Crystal, Symmetry, Theory, Predicted E_gap with SO coupling [eV]
defect chalcopyrite MgGa2Se4, -, ML-HSE06 hybrid DFT, 2.86
tetragonal LaIn2Y, "P4/mmm, tetragonal", ML-r2SCAN meta-GGA, 0.00
cubic Li6O(PO4)F, "F-43m, cubic", ML-HSE06 hybrid DFT, 7.48
orthorhombic BaPdHfSe3, "Cmcm, orthorhombic", ML-r2SCAN meta-GGA, 0.05
Cs2MgGe4, Imm2, ML-r2SCAN meta-GGA, 1.40
hexagonal Nb4PdAlN2, "P-6m2, hexagonal", ML-r2SCAN meta-GGA, 0.00
monoclinic Cs2NpBa2Cl4, "C2/m, monoclinic", ML-r2SCAN+U, 0.08
tetragonal NbNi2Pt9, "P4/mmm, tetragonal", ML-r2SCAN meta-GGA, 0.00
tetragonal Sb2Te2Se, "I4mm, tetragonal", ML-r2SCAN+rVV10, 0.03
monoclinic CsNbOCl4, "C2, monoclinic", ML-r2SCAN+rVV10, 2.77
Cs2KAlP2, Ibam, ML-HSE06 hybrid DFT, 1.83
orthorhombic Y4TaGa10Cu6Rh8, "C222, orthorhombic", ML-r2SCAN meta-GGA, 0.01